A machine-learned model estimated all of the following values to approximate the stated functional; they are not calculations or measurements. Some random noise has been added.

Entry for CaF₂ (110) (fluorite type) covered first with 10.4 atoms/nm² of oxygen and then with La (111) (remark: this method failed a lab check: a work of adhesion's change between two substrates): surrogate r²SCAN+rVV10 relaxed interfacial work of separation = 0.96 J/m².
For Rh (111)/Ga₂O₃ (010) (β-gallia structure) with carbon at a dose of 7.3e14 cm^-2 between film and substrate (remark: this method failed a lab check: a work of adhesion's change between two substrates), we find the surrogate r²SCAN+rVV10 work of separation to be 1.8 J/m².
Method: surrogate r²SCAN+rVV10; property: relaxed separation work (lower of the values for leaving the impurity on the film or on the substrate); structure: the interface between Pd (111) and ZrO₂ (001) (tetragonal zirconia structure) containing a sheet density of 7.7e14 boron atoms per cm² (remark: this method failed a lab check: a work of adhesion's change between two substrates); value: 1.99 J/m².
Evaluating the relaxed work of adhesion for B-terminated NbB₂ (0001) (aluminium diboride type) coated with Pb (001), with 9.0e14 atoms/cm² of fluorine at the boundary (remark: not checked against measurements) with surrogate DFT-r2SCAN gives 0.1 J/m².
The surrogate DFT-r2SCAN prediction for the interfacial work of separation (both surfaces relaxed, impurity retained by the one that binds it more strongly) of NiAl (110)/WB (110) (α-MoB type) with 5.4 atoms/nm² of carbon between film and substrate (remark: not checked against measurements) is 2.6 J/m².
With exchange and correlation described by surrogate DFT-r2SCAN, the interfacial work of separation (both surfaces relaxed, impurity retained by the one that binds it more strongly) for TiAl (101) on Hf-terminated SrHfO₃ (101) (orthorhombic perovskite type) with an amount of phosphorus equivalent to 2/3 ML trapped beneath the film (remark: not checked against measurements) is about 0.71 J/m².
Entry for Pt (111)/SnO₂ (101) (rutile type) with nitrogen impurities at 6.4e14 cm⁻² between film and substrate (remark: this method failed a lab check: a work of adhesion's change between two substrates): surrogate r²SCAN+rVV10 relaxed work of adhesion = 0.5 J/m².
At the surrogate DFT-r2SCAN level, the relaxed separation energy per unit area for a layer of In (101) on a substrate of TiSi (001) (FeB type) with hydrogen at a coverage of 2/3 ML sandwiched between them (remark: not checked against measurements) is 0.8 J/m².
Evaluating the relaxed work of separation (cost per unit area of detaching the film, with the impurity on the more favourable face) for the Os (0001)/RuSi (110) (caesium chloride type) stack with oxygen at 0.92 monolayer coverage between the layers (remark: not checked against measurements) with surrogate DFT-r2SCAN gives 0.94 J/m².
When an overlayer of Pt (001) on BiOCl (001) (matlockite type) with 5.3e14 hydrogen atoms per square centimetre at the buried interface (remark: not checked against measurements) is treated with surrogate DFT-r2SCAN, the work of separation after relaxation is 0.1 J/m².
The surrogate DFT-r2SCAN functional places the relaxed interfacial work of separation for Hf-terminated SrHfO₃ (010) (orthorhombic perovskite type) covered first with 10.0 magnesium atoms per square nanometre and then with TiAl (101) (remark: not checked against measurements) at 0.7 J/m².
The table lists the surrogate r²SCAN+rVV10 relaxed film-substrate work of separation for Mo (110) on Mo-terminated SrMoO₃ (001) (cubic perovskite type) with carbon at a dose of 3.2e14 cm^-2 trapped beneath the film (remark: this method has passed no lab check, and failed one on pairs that react) as 2.4 J/m².
For a system consisting of a film of Cr (110) on LiCl (001) (rock salt type) with boron at 7.1 atoms per nm² at the interface (remark: not checked against measurements), the surrogate DFT-r2SCAN work of separation is about 0.2 J/m².
Density functional theory with surrogate DFT-r2SCAN puts the relaxed separation work (lower of the values for leaving the impurity on the film or on the substrate) for Pt (111) on HfO₂ (1̄11) (baddeleyite structure) with 0.15 ML of sulfur where the two meet (remark: not checked against measurements) at 0.2 J/m².
For the relaxed work of separation (cost per unit area of detaching the film, with the impurity on the more favourable face) for RuAl (110) in contact with IrO₂ (110) (rutile type) across an interface containing hydrogen at 0.40 monolayer coverage (remark: this method has passed no lab check, and failed one on pairs that react), the surrogate r²SCAN+rVV10 value is about 1.9 J/m².
The surrogate DFT-r2SCAN value of the interfacial work of separation for the W (110)/B-terminated Mo₂B (001) (CuAl2 type) junction incorporating a sheet density of 1.3e15 phosphorus atoms per cm² (remark: not checked against measurements) is 1.42 J/m².
As for ZrN (110) (rock salt type) coated with Cu (111), with 6.8 atoms/nm² of phosphorus at the boundary (remark: this method has passed no lab check, and failed one on pairs that react), the film-substrate work of separation (including relaxation, with the impurity remaining on the surface where it is more stable) with surrogate r²SCAN+rVV10 comes out at 2.4 J/m².
